Rough figures, taken from calculations and perturbed at random

- ZnSe, In atom at an interstitial site carrying total charge +3, zinc-blende: approximate HSE06 kinetic barrier to long-range diffusion (in all three dimensions) 1.55 eV
- wurtzite GaN (space group P63mc), S on N's site next to Sc on Ga's site: approximate HSE06 E_B (neutral) -0.54 eV
- BN, In_i carrying total charge +1, hexagonal: approximate r2SCAN energy barrier for diffusion (excluding formation) (within the (0 0 1) plane) 0.09 eV
- wurtzite ZnO, Ga in place of one Zn atom paired with Li at a Zn site: approximate HSE06 (remark: a level of Li_Zn(0) may be missing; Li_Zn probably holds its hole too weakly here) neutral binding energy 2.62 eV
- 4H-SiC, complex of chlorine replacing a carbon atom and a missing carbon atom: approximate HSE06 (remark: Cl_C–v_C(+4) may not be converged) stabilization energy of the pair in Cl_C(+3) + v_C(+1) → Cl_C–v_C(+4) -0.17 eV
- rhombohedral LaAlO3, complex of the V_La defect and the Si-on-Al substitution at nearest-neighbour separation: approximate HSE06 (remark: the host may rearrange around Si_Al–v_La(+2); a lower state of Si_Al–v_La(+2) may be missing) stabilization energy of the pair in Si_Al(+1) + v_La(+1) → Si_Al–v_La(+2) 0.77 eV
- anatase TiO2 (space group I41/amd), Y replacing a Ti atom next to Y on the Ti site: approximate HSE06 pair binding energy (Y_Ti(0) + Y_Ti(0) → Y_Ti–Y_Ti(0)) 0.24 eV
- Hf0.5Zr0.5O2 in hafnia's polar orthorhombic form, with Hf and Zr in alternate (001) planes, complex of Y occupying one Hf site and substitutional C on the O site at nearest-neighbour separation: approximate HSE06 fixed-charge binding energy for C_O(0) + Y_Hf(-1) → C_O–Y_Hf(-1) 0.19 eV
- α-Al2O3, complex of Y at an Al site and an O_i interstitial: approximate HSE06 binding energy (positive if they attract) (between neutral defects) 0.55 eV
- monoclinic HfO2, Ti on Hf's site next to interstitial N: approximate HSE06 (remark: Ti_Hf–N_i can rearrange into a lower defect; N_i can rearrange into a lower defect) energy lowering upon pairing, Ti_Hf(0) + N_i(-1) → Ti_Hf–N_i(-1) 0.19 eV
- B3 AlAs, missing Al atom: approximate HSE06 (remark: v_Al can rearrange into a lower defect) transition level for 0/-1 relative to the VBM 0.59 eV
- monoclinic ZrO2, substitutional Nb on the Zr site next to C at a site normally held by O: approximate HSE06 complex binding energy for total charge +3 0.17 eV
- zinc-blende GaP, O on P's site next to Zn on Ga's site: approximate HSE06 charge-conserving binding energy for O_P(+1) + Zn_Ga(-1) → O_P–Zn_Ga(0) 0.68 eV
- zinc-blende GaAs, Cu_Ga-Te_As pair: approximate HSE06 binding energy for Cu_Ga(-1) + Te_As(+1) → Cu_Ga–Te_As(0) 0.82 eV
- wurtzite AlN (space group P63mc), Ge on Al's site next to interstitial N: approximate HSE06 charge-neutral pair binding energy 3.18 eV
- monoclinic Ga2O3, nearest-neighbour configuration of the In_Ga substitutional defect and one O atom in an interstitial position: approximate HSE06 (remark: the host may rearrange around In_Ga–O_i(+2)) transition level above valence band (+2/+1) 0.77 eV
- hexagonal La2O3, one Zr atom in place of a host La atom and an empty La lattice site side by side: approximate HSE06 (remark: the host may rearrange around Zr_La–v_La(-4); Zr_La–v_La(-4) may not be converged) position of the -3/-4 level above the VBM 5.09 eV
- hafnon, HfSiO4, Al_i(+1): approximate HSE06 hopping barrier for long-range diffusion (in all three dimensions) 1.97 eV
- Si2N2O (space group Cmc21), interstitially diffusing As carrying total charge -1, orthorhombic: approximate HSE06 migration barrier (along [0 0 1]) 1.15 eV
- silicon, mobile interstitial Fe, q = 0, unpaired electrons: 2: approximate r2SCAN migration enthalpy (in all three dimensions) 0.56 eV
- alpha-quartz SiO2 (space group P3221), C on Si's site next to a vacancy of O: approximate HSE06 (remark: some electrons of C_Si–v_O(-3) may be the host's own; C_Si–v_O(-3) may not be converged; some electrons of C_Si(-2) may be the host's own; the host may rearrange around C_Si(-2)) binding energy at E_F = the conduction band's bottom 1.58 eV
- 2H-WSe2 (space group P63/mmc), O substituting for Se directly beside one Ta atom in place of a host W atom: approximate HSE06 position of the 0/-1 level above the VBM 0.45 eV
- zinc-blende InP, Sn in interstitial configuration in the +2 charge state: approximate r2SCAN energy barrier for diffusion (excluding formation) (in all three dimensions) 1.14 eV
- diamond, Si_C substitutional defect and the Al-on-C substitution side by side: approximate HSE06 binding energy (positive if they attract) (Al_C(-1) + Si_C(0) + 2 e⁻ → Al_C–Si_C(-3)) -3.5 eV